Neural-network predictions.

According to ML-r²SCAN, cubic Rh$_{7}$IrAl$_{8}$ (space group Pm-3m) has a bulk modulus B of 221 GPa.
At the ML-r²SCANh level, triclinic Zr$_{3}$Zn$_{4}$O$_{10}$ (space group P1) shows a high-frequency relative permittivity of 4.16.
According to ML-r²SCAN with hybrid band edges, amorphous Ta$_{0.8}$Ti$_{0.2}$O$_{2.06}$N$_{0.23}$ deposited on 4H-SiC (remark: a learned potential made the glass; this method failed a lab check) has a conduction-band offset ΔE$_{c}$ (Ta$_{0.8}$Ti$_{0.2}$O$_{2.06}$N$_{0.23}$ minus 4H-SiC) of -0.02 eV.
At the ML-r²SCAN with HSE06's shift level, amorphous 47.2TiO$_{2}$·12.4Nb$_{2}$O$_{5}$·21.3ZrO$_{2}$·19.1HfO$_{2}$ (remark: a learned potential made the glass; this method failed a lab check) shows a predicted Tauc band gap of 4.18 eV.